Values estimated by a neural network (not first-principles results).

Q: What does ML-r2SCAN give for Ga2S3 (gallium sesquisulfide) (space group Cmc2_1)?
A: The formation energy per atom is -0.80 eV atom⁻¹.

Q: What does ML-r2SCAN give for intermetallic Cs3Cu4Bi12 (space group Im-3)?
A: The formation energy per atom is -0.09 eV atom⁻¹.

Task: estimate the ML-r2SCAN result for intermetallic Y2Mg3Ga2 (space group C2/m).
Answer: formation energy per atom -0.38 eV atom⁻¹

Q: What does ML-r2SCAN give for intermetallic Ba8Pt4Ag (space group Cm)?
A: The formation energy per atom is -0.62 eV atom⁻¹.